Output of a DFT surrogate (not simulated directly):

Formula & Theory & Remark & n-type SBH [eV] \\
\hline
Fm-3m Cu(100) on Fddd RuGa2(111) & ML-r2SCAN+rVV10 with HSE06 band edges & this method failed a lab check & 0.86 \\
LaMg₂(100) [Fd3̄m] on MgNb₂O₆(010) [Pbcn] & ML-r2SCAN+rVV10 with HSE06 band edges & this method failed a lab check & 0.57 \\
Mo(110) [Im3̄m] on PbTe(111) [Fm3̄m] & ML-r2SCAN+rVV10 with HSE06 band edges & this method failed a lab check & -0.46 \\
Ti(0001) [P6₃/mmc] on BaCl₂(101) [Pnma] & ML-r2SCAN+rVV10 with HSE06 band edges & this method failed a lab check & 1.18 \\
BaPd(010) [Cmcm] on InSe(0001) [P6̄m2] & ML-r2SCAN+rVV10 with HSE06 band edges & this method failed a lab check & -0.11 \\
In(110) [I4/mmm] on Bi₂Te₃(0001) [R3̄m] & ML-r2SCAN+rVV10 with HSE06 band edges & this method failed a lab check & -0.80 \\
Ca(100) [Fm3̄m] on SrNiF₆(112̄0) [R3̄m] & ML-r2SCAN+rVV10 with HSE06 band edges & this method failed a lab check & 0.41 \\
NdHg(100) [Pm3̄m] on Sc₄C₃(100) [I4̄3d] & ML-r2SCAN+rVV10 with HSE06 band edges & this method failed a lab check; 4f levels left out & 0.54 \\
Co(110) [Fm3̄m] on La₂O₃(011̄1) [P3̄m1] & ML-r2SCAN+rVV10 with HSE06 band edges & this method failed a lab check & 1.86 \\
NbC(100) [Fm3̄m] on HfO₂(111) [Fm3̄m] & ML-r2SCAN+rVV10 with HSE06 band edges & this method failed a lab check & 1.55 \\
Fm-3m HoTe(100) on F-43m BAs(110) & ML-r2SCAN+rVV10 with HSE06 band edges & this method failed a lab check; 4f levels left out & 1.46 \\
Pm(0001) [P6₃/mmc] on InSe(0001) [P6̄m2] & ML-r2SCAN+rVV10 with HSE06 band edges & this method failed a lab check; 4f levels left out & 0.71 \\
PdCoO₂(0001) [R3̄m] on AlSb(111)B [F4̄3m], lattice match 2 & ML-r2SCAN+rVV10 with HSE06 band edges & this method failed a lab check & 1.02 \\
P42/mnm Ti2N(110) on I-42d CuGaS2(101) & ML-r2SCAN+rVV10 with HSE06 band edges & this method failed a lab check & 0.94 \\
La(0001) [P6₃/mmc] on HfSe₂(0001) [P3̄m1] & ML-r2SCAN+rVV10 with HSE06 band edges & this method failed a lab check & 0.16 \\
Pm-3m LaMg(110) on Pnma Sr3GeO(100) & ML-r2SCAN+rVV10 with HSE06 band edges & this method failed a lab check & 0.52 \\